Estimated by a model fitted to DFT

{"compound": "quartz (silica)", "space_group": "P3221, no. 154", "system": "Mg_Si-Cu_i complex", "method": "surrogate HSE", "binding energy (positive if they attract) (Mg_Si(-1) + Cu_i(+1) → Mg_Si–Cu_i(0)) [eV]": 2.7}
{"compound": "monoclinic gallium oxide", "system": "B_Ga-H_i complex", "method": "ML-predicted HSE", "binding energy (positive if they attract) (Fermi level at the host's own trapped hole's level) [eV]": 0.23}
{"compound": "zinc oxide", "system": "In_Zn-La_Zn complex", "method": "surrogate HSE", "binding energy (positive if they attract) (In_Zn(+1) + La_Zn(+1) → In_Zn–La_Zn(+2)) [eV]": -0.43}
{"compound": "IGZO", "space_group": "P2/m, no. 10", "system": "Al_In-Na_Zn complex, long-range-ordered alloy", "method": "ML-HSE", "binding energy (positive if they attract) (Al_In(0) + Na_Zn(+1) → Al_In–Na_Zn(+1)) [eV]": 0.44}
{"compound": "hafnium oxide", "space_group": "Pca21, no. 29", "system": "Be_Hf-V_O complex", "method": "surrogate HSE", "binding energy (positive if they attract) (Fermi level at mid-gap) [eV]": 2.13}
{"compound": "alpha-Al2O3", "space_group": "R-3c", "system": "Si on Al's site next to Si on Al's site", "method": "ML-estimated HSE", "binding energy (positive if they attract) (Fermi level at mid-gap) [eV]": -0.4}
{"compound": "cubic yttrium oxide", "system": "Ge atom occupying an Y lattice site adjacent to the vanadium interstitial", "method": "ML-estimated HSE", "binding energy (positive if they attract) (Ge_Y(-3) + vanadium_i(0) → Ge_Y–vanadium_i(-3)) [eV]": 1.92}
{"compound": "bixbyite In2O3", "space_group": "Ia-3", "system": "Cu on In's site next to interstitial F", "method": "estimated HSE", "binding energy (positive if they attract) (Fermi level at the host's own trapped hole's level) [eV]": 0.31}